Values estimated by a neural network.

| formula | space group | theory | formation energy [eV/atom] |
|---|---|---|---|
| Ca$_{4}$ScHO$_{5}$ | Cm | ML-r²SCAN | -3.0 |
| BaGe(BO3)2 | R-3 | ML-r²SCAN | -2.6 |